Surrogate-model predictions

Within ML-estimated r2SCAN+rVV10, Fm-3m GdSb(100) on I4/m CsAgO(110) (remark: this method failed a lab check: work of separation) is found to have a work of separation of 0.91 J/m².